{"compound": "La5Ge", "space_group": "Cmmm", "method": "ML-DFT (r2SCAN)", "shear modulus [GPa]": 18.2}
{"compound": "orthorhombic TaRu2", "space_group": "Pnma", "method": "ML-DFT (r2SCAN)", "shear modulus [GPa]": 115}
{"compound": "rhombohedral KNaV2F12", "space_group": "R-3", "method": "ML-DFT (r2SCAN)", "shear modulus [GPa]": 8.3}
{"compound": "monoclinic Cs2NdYTe4", "space_group": "P2/m", "method": "ML-DFT (r2SCAN)", "shear modulus [GPa]": 16.8}